Crystal; Space group; Theory; Estimated band gap [eV]
Ti8OsPd2Te; P3m1, No. 156; ML-HSE06+D3; 0.00
InBAl2N4; C2/c, No. 15; ML-HSE06 hybrid DFT; 3.61
Ca3MnO4; Pmmm, No. 47; ML-HSE06 hybrid DFT; 4.21
MgTa2N4; Fd-3m, No. 227; ML-HSEsol; 1.53
ZnGe2MoO8; P2; ML-HSE06 hybrid DFT; 3.10
Ni15VSi8O32; P-1, No. 2; ML-HSE06 hybrid DFT; 2.74
ZrRuYIn; F-43m, No. 216; ML-HSE06 hybrid DFT; 0.00
AgZn3InS5; C222_1, No. 20; ML-G0W0 with spin-orbit coupling; 2.48
Na2RuBi3Se6; C2/m; ML-HSE06 hybrid DFT; 0.19
V2O5; P4/n, No. 85; ML-HSEsol; 2.66
CsCa2Cl5; P-1, No. 2; ML-DD-RSH-CAM with spin-orbit coupling; 8.89
CdGa2SiN4; Pmn2_1, No. 31; an ML model of an optimally tuned hybrid with spin-orbit coupling; 3.47
AgFe3Al2; Cmmm, No. 65; ML-HSE06 hybrid DFT; 0.00
Sr2Pt2O7; Fd-3m; ML-HSE06 hybrid DFT; 0.00
NaBeN; P6_3/mmc, No. 194; ML-GW (G₀W₀@r²SCAN); 3.15
Cs3Li4P3O13; P2/m, No. 10; ML-DD-r²SCANH with spin-orbit coupling; 8.23
AgBS2; P4_12_12, No. 92; ML-HSE06 hybrid DFT; 2.77
La16Sc15AlO48; R-3, No. 148; ML-HSE06 hybrid DFT; 5.74
BeInAsSe; R3m, No. 160; an ML model of an optimally tuned hybrid with spin-orbit coupling; 1.52
Al6ZnAg2Te3S8; I-4, No. 82; ML-DD-r²SCANH with spin-orbit coupling; 3.56
Nb2Tl2TeO4F8; R-3; ML-HSE06 hybrid DFT; 4.75
Sc4Zn2Sb; C2/m, No. 12; ML-HSE06 hybrid DFT; 0.00
Rb2Ni(H2P2O7)2·2H2O; P-1, No. 2; ML-HSE06 hybrid DFT; 6.47
Th7Sc3Pt7Zn3Pb7Sn3; R3m, No. 160; ML-GW (G₀W₀@r²SCAN); 0.54